Learned estimates of DFT results for real and hypothetical materials (not simulated directly)

Formula & Symmetry & Functional & Electron effective mass [m_e] \\
\hline
CsAuSe & No. 63 & ML-r²SCAN+rVV10 & 0.44 \\
Ba4Th2(C2S6)3 & No. 2 & ML-r²SCAN+rVV10 & 3.3 \\